ML estimates for materials that may not exist (not simulated directly).

formula; space group; system; method; remark; result
Y₁₁MoF₃₆; P1; -; ML-r2SCAN meta-GGA; without LO-TO splitting; ω_max(Γ) 553 cm-1
S₀.₈₈Si₀.₀₆Ge₀.₀₆ glass; -; -; ML-r2SCAN+D3; a learned potential made the glass; estimated bandgap without tail states 2.54 eV
ZrNi₂P₂; P3̄m1; -; ML-r2SCAN meta-GGA; -; electron-phonon resistivity at 300 K 21.7 μΩ·cm
Sn₅Os₇O₂₂; P2₁3; for T = 300 K; ML-r2SCAN meta-GGA; -; lattice thermal conductivity without isotope scattering 2.02 W m-1 K-1
GaAs0.3125Sb0.6875/Al0.625Ga0.375As0.6875Sb0.3125 on InP(001); -; -; ML-HSE06 with spin–orbit coupling; this method failed a lab check; conduction band lineup (Al₀.₆₂₅Ga₀.₃₇₅As₀.₆₈₇₅Sb₀.₃₁₂₅ measured from GaAs₀.₃₁₂₅Sb₀.₆₈₇₅) 0.30 eV
Pm3̄m SrTiO₃(100)/Fm3̄m Au(111) stack; -; -; ML-r2SCAN+rVV10; this method failed a lab check; work of separation 0.91 J/m^2
ilmenite-type CaSnO₃; -; Li_{Ca}; ML-r2SCAN with HSE06 band edges; further charges may be stable; trap level Et − Ev (-1/0) 1.25 eV
Mg₀.₄₄Si₀.₃Al₀.₂₃Ti₀.₀₃O₁.₄₅ glass; -; -; ML-r2SCAN meta-GGA; a learned potential made the glass; formation energy per atom (ΔEf) -2.98 eV/atom
film of Pnma LaScO₃(100) on P4̄m2 InGaP₂(100) [zincblende (110)], coincidence cell 3; -; -; ML-r2SCAN+rVV10 with HSE06 band edges; -; valence band lineup (LaScO₃ measured from InGaP₂) -2.71 eV
Y₉Mo₃O₂; P3̄m1; -; ML-r2SCAN meta-GGA; -; bulk modulus K 77 GPa
AgGaSiTe₄(102) slab; I4̄; -; ML-r2SCAN+rVV10; -; ionization potential 5.35 eV
Hg₄Ti₃O₁₀(010) slab; Fmm2; -; ML-r2SCAN+rVV10; -; ionization potential 6.53 eV
CaMgAl₂Te₂S₃; F222; -; ML-r2SCAN+rVV10; -; bulk modulus K 38.7 GPa
silicon magnesium yttrium oxynitride glass (Si₀.₈₆Mg₀.₀₇Y₀.₀₇O₁.₇₅₆N₀.₀₉₂); -; -; ML-r2SCAN meta-GGA; a learned potential made the glass; formation energy per atom (ΔEf) -2.85 eV/atom
TiN deposited on 3C-SiC(001); -; -; ML-r2SCAN meta-GGA; -; areal energy density of the interface 2.02 J/m^2
a-Hf₀.₈Si₀.₂O₂/Si heterojunction; -; -; ML-r2SCAN with hybrid band edges; "a learned potential made the glass; this method failed a lab check"; conduction band lineup (Hf₀.₈Si₀.₂O₂ measured from Si) 1.68 eV
AuAl2N3; I-4m2; -; ML-r2SCAN meta-GGA; -; shear modulus μ 70 GPa
Ir₆NiPd₅; P4₂/nnm; -; ML-r2SCAN meta-GGA; -; bulk modulus K 270 GPa
fcc Zn; -; dilute In dopant; ML-r2SCAN meta-GGA; -; enthalpy of dissolution of the solute from its elemental form 0.52 eV
BaLaGaTiO₆; P2₁; -; ML-HSE06 hybrid DFT; -; high-frequency dielectric constant ε∞ 4.69
SmAl₃(BiO₃)₄; R32; -; ML-HSE06 hybrid DFT; -; high-frequency dielectric constant ε∞ 5.13
Cs₂GeCl₄; P2₁2₁2; -; ML-r2SCAN+rVV10; -; E_f -1.80 eV/atom
Pnma GeSe(001) on Cc Cu2SnS3(010); -; -; ML-r2SCAN+rVV10 with HSE06 band edges; -; valence band lineup (GeSe measured from Cu₂SnS₃) 0.06 eV
Mo₃Os deposited on AlSb(110); -; -; ML-r2SCAN with HSE06 band edges; this method failed a lab check; φBn 0.83 eV
V3PdNi4; Pmmm; -; ML-r2SCAN meta-GGA; -; estimated energy band gap 0.00 eV
Y₄Ge₅Si₂(001) slab; P2/m; -; ML-BEEF-vdW, on RPBE's structures; -; N adsorption energy (BEEF-vdW) -0.25 eV
film of Pm3̄m MgAu(110) on Fm3̄m CrN(100); -; -; ML-r2SCAN+rVV10 with HSE06 band edges; this method failed a lab check; φBn 0.51 eV
Cs₂Se(101) slab; P4₂/mnm; -; ML-r2SCAN meta-GGA; -; ionization potential 2.64 eV
Cs₄Al₃Cd₂Re₃Ge₁₁(001) slab; P4mm; -; ML-RPBE; -; E_ads(N) from RPBE 1.02 eV
Cs(NH₃)NH₂; Pnma; -; ML-r2SCAN meta-GGA; -; static dielectric constant κ 7.3
1L-WSSe (S side down)/Ta(100) interface; -; -; ML-r2SCAN+rVV10 with HSE06 band edges; this method failed a lab check; φBn 0.71 eV
C₁₆H₁₈(010) slab; C2/c; -; ML-r2SCAN meta-GGA; -; surface formation energy 0.03 J/m^2